A fitted model's guesses for real and hypothetical materials (not simulated directly):

With ML-r2SCAN+rVV10, we obtain for amorphous Si76B18La6 oxide (remark: a learned potential made the glass) a density ρ of 2.43 g/cm^3.

Calculations on the interface of InxAl1−xAs (x = 0.5) with In0.25Al0.75As0.875P0.125 (substrate: InP(001)) with ML-HSE06 with spin–orbit coupling (remark: this method failed a lab check) yield a conduction band offset E_c(In0.25Al0.75As0.875P0.125) − E_c(In0.5Al0.5As) of 0.24 eV.

With ML-r2SCAN+rVV10, we obtain for a Sr2SeI2(0001) slab in No. 166 an IP of 6.78 eV.

With ML-HSE06, we obtain for KPrPdO3 in No. 12 (remark: 4f levels left out) an estimated band-gap energy of 2.14 eV.

Calculations on a film of a-P0.8Ca0.2O2.2 on Si with ML-r2SCAN with hybrid band edges (remark: a learned potential made the glass; this method failed a lab check) yield a conduction band offset E_c(P0.8Ca0.2O2.2) − E_c(Si) of 3.79 eV.

With ML-r2SCAN+rVV10, we obtain for RbPbBiCl6 in No. 149 a hole effective mass of 11.2 m_0.

Calculations on a BaIr2Ge2(311) slab in No. 70 with ML-r²SCAN yield a ΔE_Cl* (r2SCAN) of -2.01 eV.

With ML-r2SCAN+rVV10, we obtain for a ZnCd2S2Se(010) slab in No. 36 (from the bulk band edges) an IP of 6.21 eV.

With ML-r²SCAN, we obtain for a NbCoGa(11-22) slab in No. 189 a γ_surf of 2.27 J/m^2.

Calculations on RuRhSb2 in No. 26 with ML-HSE06 yield an estimated band-gap energy of 0.00 eV.

With ML-r2SCAN+rVV10, we obtain for monoclinic Bi2O3(010) covered by TaN(10-10) [P-6m2] (remark: this method failed a lab check) an ideal work of separation of 0.77 J/m^2.

With ML-r2SCAN+rVV10, we obtain for Tl2SnTe4 in No. 62 a hole effective mass of 0.58 m_0.

With ML-r2SCAN+rVV10, we obtain for SrYScS4 in Pnma (remark: without LO-TO splitting) a highest phonon wavenumber at q = 0 (without LO–TO splitting) of 369 cm⁻¹.

With ML-r2SCAN with HSE06 band edges, we obtain for a Ni3Al/ZnO(0001) Schottky junction (remark: this method failed a lab check) an electron injection barrier of -0.55 eV.

With ML-r²SCAN, we obtain for Zr2Mo3Ge4 in Pnma a K_0 of 181 GPa.

Calculations on the (120) surface of InGa4P5 in I-4 with ML-r²SCAN yield an IP of 5.53 eV.